Machine-learning estimates, not calculations

ML-r2SCAN+rVV10 gives cubic ScPt(110) on top of orthorhombic CuSe2(001) a work of separation of 2.55 J/m². ML-r2SCAN+rVV10 gives Pm-3m VTc(110) on P63/mmc Cd(10-10) a work of separation of 2.82 J/m².